All values below are estimates from a machine-learned model of what the named method would give, not calculations or measurements. Some random noise has been added.

Estimated relaxed work of separation for Rh(001) bonded to Al2O3(0001) (corundum structure) with N at 1/2 monolayer coverage in between (remark: this method failed a lab check: a work of adhesion's change between two substrates) (ML-predicted r2SCAN+rVV10): 1.55 J/m².
Using ML-predicted r2SCAN, we find that the work of adhesion (energy per area to part the interface into relaxed surfaces, leaving the impurity where the energy is lower) for Al(111) deposited over a sheet density of 5.6e14 O atoms per cm² on C49-type TiSi2(010) (remark: not checked against measurements) is 1.25 J/m2.
Turning to the Au(001)/α-cristobalite-type SiO2(101) interface after the addition of 1.1e15 atoms/cm² of O (remark: not checked against measurements), the ML-predicted r2SCAN relaxed work of separation (impurity left on the energetically preferred surface) amounts to 0.0 J/m².
We report the ML-predicted r2SCAN relaxed work of separation (cost per unit area of detaching the film, with the impurity on the more favourable face) for an overlayer of Mo(110) on Ru-ended caesium chloride-type RuSi(111) with 5.1 atoms of Cr per square nanometre at the buried interface (remark: not checked against measurements) as 4.2 J/m².
Using ML-predicted r2SCAN, we find that the work of separation (relaxed, with the impurity staying on whichever surface gives the lower energy) for an interface holding H at 0.60 monolayer coverage between Pb(001) and TaSi2(11-21) (C40 structure) (remark: not checked against measurements) is 0.7 J/m2.
Note that the ML-predicted r2SCAN+rVV10 film-substrate work of separation (including relaxation, with the impurity remaining on the surface where it is more stable) for TiN(001) in contact with rock salt-type HfC(001) across an interface containing 7.0 atoms of B per square nanometre (remark: this method has passed no lab check, and failed one on pairs that react) is 2.2 J/m2.
The predicted interfacial work of separation for Ru(0001)/SnO2(110) (rutile structure) with N impurities at 1.1e15 cm⁻² between film and substrate (remark: this method failed a lab check: a work of adhesion's change between two substrates), using ML-predicted r2SCAN+rVV10, is about 0.6 J/m2.
Note on the V(110)/PbF2(111) (fluorite structure) interface after the addition of Al impurities at 4.4e14 cm⁻² (remark: this method failed a lab check: a work of adhesion's change between two substrates): work of separation (relaxed separated slabs minus the joined interface, per unit area, with the impurity on its preferred side) with ML-predicted r2SCAN+rVV10 is 1.68 J/m2.
ML-predicted r2SCAN work of separation after relaxation for CoAl(110) bonded to Co-ended FeSi-type CoSi(111) with 0.54 ML of Al in between (remark: not checked against measurements): about 2.6 J/m2.
Applied to the interface between Ag(111) and B-ended aluminium diboride-type VB2(0001) containing an amount of B equivalent to 0.86 ML (remark: this method has passed no lab check, and failed one on pairs that react), ML-predicted r2SCAN+rVV10 gives the work of separation after relaxation as about 2.18 J/m2.
